Estimates from a network trained on simulations for known or invented materials

cubic KMgLaO3 (P213) by ML-r2SCAN -> electronic dielectric constant 3.31
orthorhombic Ca2RuO4 (Pbca) by ML-HSE06 -> electronic dielectric constant 4.84
orthorhombic Y2GaFePb2O10 (Pbam) by ML-r2SCAN+U and HSE06 -> electronic dielectric constant 4.70
triclinic Hg2WO4 (P-1) by ML-r2SCAN -> r2SCAN high-frequency relative permittivity 5.68
CsErS2 (R-3m) by ML-r2SCAN -> r2SCAN high-frequency relative permittivity 4.65
monoclinic Cs2TlAsCl6 (P21/c) by ML-r2SCAN -> r2SCAN high-frequency relative permittivity 4.23
monoclinic InZr2SiN5 (P21/c) by ML-r2SCAN -> r2SCAN high-frequency relative permittivity 7.56
monoclinic Rb11MgZnRh3F24 (C2) by ML-HSE06 -> electronic dielectric constant 2.16
cubic Pt2Ga2O7 (Fd-3m) by ML-r2SCAN -> r2SCAN high-frequency relative permittivity 6.73
monoclinic Ga2Sn5GeS9 (C2/m) by ML-r2SCAN -> electronic dielectric constant 10.1
trigonal Sr2Cd(OH)6 (P321) by ML-r2SCAN+U and HSE06 -> electronic dielectric constant 2.82
stannite Cu2ZnSnS4 by ML-r2SCANh -> electronic dielectric constant 7.85